Properties predicted by machine learning for materials that may not exist (not calculations):

With ML-HSE06, we obtain for amorphous Ga<sub>0.67</sub>Al<sub>0.33</sub>O<sub>0.879</sub>N<sub>0.414</sub> (remark: a learned potential made the glass) an estimated bandgap with tail states of 3.36 eV.
Calculations on amorphous Si33Y29Ta25Al13 oxynitride with 16% N with ML-r²SCAN (remark: a learned potential made the glass) yield an estimated bandgap with tail states of 3.29 eV.
Calculations on amorphous As<sub>34</sub>Ga<sub>12</sub>Se<sub>54</sub> with ML-r²SCAN+D3 (remark: a learned potential made the glass) yield an estimated electronic gap not counting tail states of 1.60 eV.
With ML-HSE06, we obtain for amorphous Al58Sc15Y14Si13 oxide (remark: a learned potential made the glass) an estimated bandgap with tail states of 5.46 eV.